A fitted model's guesses for known or invented materials (not simulated directly):

ML-r2SCAN run on Si(111) with a HfRu overlayer finished: interfacial energy γ = 0.8 J/m2
ML-r²SCAN with HSE06 band edges run on ZnMg2P2 [#156], Al at the Zn position (remark: further charges may be stable) finished: charge-state transition level (+1/0) referenced to the VBM = 1.6 eV
ML-r2SCAN run on (001) ReTa2Si surface [#133] finished: electron work function = 4.6 eV
ML-r2SCAN run on (100) Co3Ti2Sc8 surface [#12] finished: electron work function = 3.0 eV
ML-r²SCAN+rVV10 run on ThLiKCl6 [#163] finished: conduction-band effective mass = 38 m_0
ML-HSE06 run on UPb2Rb3S6 [#12] finished: estimated E_gap = 2.4 eV
ML-r2SCAN run on tricobalt boride (Co3B) [#82] finished: enthalpy of formation = -0.1 eV atom⁻¹
ML-PBEsol run on Cu15CdGe4 [P4/mmm], (115) surface finished: surface energy γ = 1.2 J/m2
ML-r²SCAN+rVV10 run on Li2Nd3HfAg3Br18 [P4/nbm] finished: bulk modulus B_0 = 26 GPa
ML-r²SCAN+rVV10 with HSE06 band edges run on film of TiTe2(0001) [P-3m1] on Ge2Sb2Te5(0001) [P-3m1] (remark: this method failed a lab check) finished: Schottky barrier Φ_n = 0.4 eV
ML-r²SCAN+rVV10 run on amorphous B42Al54H4 at 2.577 g/cm³ (remark: a learned potential made the glass) finished: elastic modulus = 185 GPa
ML-r2SCAN run on (213) ordered LaGa2.5Al0.5 surface [#38] finished: electron work function = 3.7 eV
ML-r²SCAN and r²SCAN+rVV10 run on MgK2RbCl5 [#71] finished: static relative permittivity = 8
ML-r2SCAN run on zirconium (Zr) [#191], dilute Mg solute finished: E_sol relative to the pure solute element = 0.3 eV
ML-r2SCAN run on Sc3AsSe [P21/m], (10-3) surface finished: electron work function = 3.3 eV
ML-r²SCAN+rVV10 run on amorphous Si0.44La0.32Al0.13B0.11Ox (remark: a learned potential made the glass) finished: elastic modulus = 72 GPa
ML-r²SCAN, quasi-harmonic to first order run on IrFeCr2N [#123] finished: direction-averaged linear expansion coefficient α_L(300 K) computed with the r2SCAN functional = 9 ppm/K
ML-r2SCAN run on PtAu2Zn3 [C2/c] finished: estimated E_gap = 0.0 eV
ML-HSE06 + SOC run on GaSb/InAs1−xPx (x = 0.6875) heterojunction on GaAs0.6875Sb0.3125(001) (remark: this method failed a lab check) finished: electron barrier from GaSb into InAs0.3125P0.6875 = -0.6 eV
ML-r²SCAN with hybrid band edges run on Ge–a-Nb0.9Zr0.1O2.45 interface (remark: a learned potential made the glass; this method failed a lab check) finished: conduction-band offset ΔE_c (barrier for electrons) = 1.1 eV
an ML model of a dielectric-dependent hybrid + SOC run on β-Al0.75Ga1.25O3/β-Al1.5Ga0.5O3 on β-Ga2O3(010) (remark: this method failed a lab check) finished: electron barrier from β-Al0.75Ga1.25O3 into β-Al1.5Ga0.5O3 = 0.7 eV
ML-r2SCAN run on Pd3Sr2Ge [#166] finished: room-temperature resistivity = 20 micro-ohm cm
ML-r2SCAN run on MgLi4SeO6 [#5] finished: conduction-band effective mass = 0.8 m_0
ML-r²SCAN+rVV10 run on arsenic monosulfide (As4S4) [#14], (20-1) facet finished: ionization potential = 5.8 eV
ML-HSE06 run on double perovskite PtZnLa2O6, Cl at the O position (remark: further charges may be stable) finished: charge-state transition level (0/−1) referenced to the VBM = 2.5 eV
ML-r²SCAN+rVV10 with HSE06 band edges run on film of NbB2(0001) [P6/mmm] on La2O2Te(103) [I4/mmm] (remark: this method failed a lab check) finished: Schottky barrier Φ_n = 0.9 eV
ML-r2SCAN run on body-centered cubic molybdenum, dilute Ag solute finished: E_sol relative to the pure solute element = 2.0 eV
ML-r²SCAN+rVV10 with HSE06 band edges run on monolayer Sb2Te3 in contact with As(01-12) (remark: this method failed a lab check) finished: Schottky barrier Φ_n = 0.0 eV
ML-r2SCAN run on MgZn15O16 [Cm], neutral O vacancy, O-rich finished: ΔE_f = 4.0 eV
ML-r2SCAN run on amorphous Si67Al21La12 oxynitride with 12% N (remark: a learned potential made the glass) finished: estimated E_gap (incl. tail states) = 3.7 eV
ML-r2SCAN run on Si9Ge6Pt5 [Cmce] finished: enthalpy of formation = -0.3 eV atom⁻¹
ML-r2SCAN run on Ba2AlVS6 [R-3m] finished: hole effective mass = 0.8 m_0